compound  space group  functional  T$_{lum}$ (film thickness 10 nm) [%]
Er$_2$NiAl$_8$  P4/mmm, #123  ML-r2SCAN  15
Hg$_3$GaAl$_3$  P6$_3$/m, #176  ML-r2SCAN  13